Estimates, from a fitted model

# ML-estimated room-temperature resistivity [μΩ-cm]; ML-estimated bulk modulus [GPa]
PtNiO2 (R-3m) 9 223
La0.61Lu0.39As (Fm-3m) 190 82
Pd₃Au₇ 3.8 175
Li2Sc2Ge3 (Cmcm) 80 76
Na₅Mg₃N 15 18.8
CeMn₂Ni₂O 110 109
Dy(PtGe)₂ 58 146
Sr0.4Ba0.6Cr2As2 100 58